Machine-learning estimates, not calculations

{"compound": "silver bromide (100) [Fm-3m]/InGaO3(11-20) [P6_3/mmc] junction", "method": "surrogate r²SCAN+rVV10", "work of interfacial separation [J m⁻²]": 0.99}
{"compound": "dirhodium phosphide (110) [Fm-3m]/zirconium molybdate (001) [C2/c] junction", "method": "surrogate r²SCAN+rVV10", "remark": "this method failed a lab check: work of separation", "work of interfacial separation [J m⁻²]": 0.92}
{"compound": "Pd7Se2(001) [P2_1/c]/molybdenum diphosphide (021) [Cmc2_1] junction", "method": "surrogate r²SCAN+rVV10", "work of interfacial separation [J m⁻²]": 2.42}
{"compound": "lanthanum monotelluride (100) [Fm-3m]/yttrium dititanate (100) [Fd-3m] junction", "method": "surrogate r²SCAN+rVV10", "remark": "this method failed a lab check: work of separation", "work of interfacial separation [J m⁻²]": 1.2}
{"compound": "CuRhO2(10-14) [R-3m]/indium antimonide (110) [F-43m] junction", "method": "surrogate r²SCAN+rVV10", "work of interfacial separation [J m⁻²]": 1.73}
{"compound": "gallium(001) [Cmce]/PbTi3O7(001) [P2_1/m] junction", "method": "surrogate r²SCAN+rVV10", "remark": "this method failed a lab check: work of separation", "work of interfacial separation [J m⁻²]": 0.75}
{"compound": "scandium vanadate (100) [I4_1/amd]/nickel fluoride (110) [P4_2/mnm] junction", "method": "surrogate r²SCAN+rVV10", "work of interfacial separation [J m⁻²]": 1.05}
{"compound": "P42/mbc SeO2(100) on R-3c IrF3(0001)", "method": "surrogate r²SCAN+rVV10", "work of interfacial separation [J m⁻²]": 0.99}
{"compound": "I-42d AgInS2(110) on R-3 CaSnO3(10-14)", "method": "surrogate r²SCAN+rVV10", "work of interfacial separation [J m⁻²]": 1.11}
{"compound": "TmIn3(111) [Pm-3m]/AuSn(10-11) [P6_3/mmc] junction", "method": "surrogate r²SCAN+rVV10", "work of interfacial separation [J m⁻²]": 1.73}
{"compound": "NbPd3(101) [I4/mmm]/indium borate (10-11) [R-3c] junction", "method": "surrogate r²SCAN+rVV10", "remark": "this method failed a lab check: work of separation", "work of interfacial separation [J m⁻²]": 2.82}
{"compound": "tin(100) [I4_1/amd]/RbDyO2(0001) [R-3m] junction", "method": "surrogate r²SCAN+rVV10", "remark": "this method failed a lab check: work of separation", "work of interfacial separation [J m⁻²]": 0.3}
{"compound": "Cr3C(001) [Pnma]/ceria(111) [Fm-3m] junction", "method": "surrogate r²SCAN+rVV10", "remark": "this method failed a lab check: work of separation", "work of interfacial separation [J m⁻²]": 3.04}
{"compound": "I4/mmm NbGa3(112) on Pm-3m HoHg(100)", "method": "surrogate r²SCAN+rVV10", "work of interfacial separation [J m⁻²]": 2.88}
{"compound": "P4/mbm Nb3Si2(100) on R-3m Ba2NF(0001)", "method": "surrogate r²SCAN+rVV10", "remark": "this method failed a lab check: work of separation", "work of interfacial separation [J m⁻²]": 1.19}
{"compound": "yttrium hexaboride (110) [Pm-3m]/gold(111) [Fm-3m] junction", "method": "surrogate r²SCAN+rVV10", "work of interfacial separation [J m⁻²]": 2.13}
{"compound": "Pca21 HfO2(110) on Fm-3m BaTe(100)", "method": "surrogate r²SCAN+rVV10", "work of interfacial separation [J m⁻²]": 1.24}
{"compound": "SrMg2Sb2(0001) [P-3m1]/copper aluminum disulfide (101) [I-42d] junction", "method": "surrogate r²SCAN+rVV10", "work of interfacial separation [J m⁻²]": 0.65}
{"compound": "P-6m2 GaSe(0001) on P42/mnm ZnF2(100)", "method": "surrogate r²SCAN+rVV10", "work of interfacial separation [J m⁻²]": 0.29}
{"compound": "thorium monotelluride (110) [Pm-3m]/strontium sulfide (100) [Fm-3m] junction", "method": "surrogate r²SCAN+rVV10", "remark": "this method failed a lab check: work of separation", "work of interfacial separation [J m⁻²]": 0.67}
{"compound": "cobalt(111) [Fm-3m]/tantalum diantimonide (10-1) [C2/m] junction", "method": "surrogate r²SCAN+rVV10", "work of interfacial separation [J m⁻²]": 2.01}
{"compound": "Cmmm Ta5B6(010) on I4/mmm TiH2(101)", "method": "surrogate r²SCAN+rVV10", "work of interfacial separation [J m⁻²]": 3.48}
{"compound": "PtIn2(111) [Fm-3m]/copper(I) sulfide (102) [P4_32_12] junction", "method": "surrogate r²SCAN+rVV10", "remark": "this method failed a lab check: work of separation", "work of interfacial separation [J m⁻²]": 1.07}
{"compound": "TbMg(110) [Pm-3m]/LuRh2(110) [Fd-3m] junction", "method": "surrogate r²SCAN+rVV10", "work of interfacial separation [J m⁻²]": 3.4}
{"compound": "P-6m2 TaN(10-10) on F-43m ScPtSb(110)", "method": "surrogate r²SCAN+rVV10", "remark": "this method failed a lab check: work of separation", "work of interfacial separation [J m⁻²]": 1.41}
{"compound": "yttrium disilicide (001) [I4_1/amd]/CaAg(010) [Cmcm] junction", "method": "surrogate r²SCAN+rVV10", "work of interfacial separation [J m⁻²]": 1.72}
{"compound": "Cmcm BaPd(111) on Cmcm YGe3(010)", "method": "surrogate r²SCAN+rVV10", "work of interfacial separation [J m⁻²]": 1.98}
{"compound": "magnesium germanium arsenide (001) [I-42d]/cesium fluoride (100) [Fm-3m] junction", "method": "surrogate r²SCAN+rVV10", "work of interfacial separation [J m⁻²]": 0.29}
{"compound": "lutetium orthovanadate (100) [I4_1/amd]/titanium dioxide (110) [P4_2/mnm] junction", "method": "surrogate r²SCAN+rVV10", "work of interfacial separation [J m⁻²]": 1.49}
{"compound": "Pt3Sn(111)/Al-ended Ti2AlN(0001) stack", "method": "surrogate r²SCAN+rVV10", "remark": "this method has passed no lab check, and failed one on pairs that react", "work of separation (WoS) [J m⁻²]": 3.81}
{"compound": "scandium arsenide (100) [Fm-3m]/tungsten(100) [Pm-3n] junction", "method": "surrogate r²SCAN+rVV10", "work of interfacial separation [J m⁻²]": 2.87}
{"compound": "calcium metaantimonate (11-20) [P-31m]/hafnium trisulfide (001) [P2_1/m] junction", "method": "surrogate r²SCAN+rVV10", "work of interfacial separation [J m⁻²]": 0.28}